Estimated by a model fitted to DFT

According to estimated r2SCAN+rVV10, Fm-3m LaS(100) on Pnma Nd2S3(101) (remark: this method failed a lab check: work of separation) has a work of separation per unit area of 1 J m-2.
At the estimated r2SCAN+rVV10 level, CsCl-type TiTc(110)/cubic Ti2C(100) shows a work of separation per unit area of 4 J m-2.
According to estimated r2SCAN+rVV10, Bi(0001) on top of NiSi2(111) (remark: this method has passed no lab check, and failed one on pairs that react) has an interface separation energy of 0.6 J m-2.
At the estimated r2SCAN+rVV10 level, rhombohedral perovskite LaCuO3(11-20)/rhombohedral RbYS2(10-11) (remark: this method failed a lab check: work of separation) shows a work of separation per unit area of 0.6 J m-2.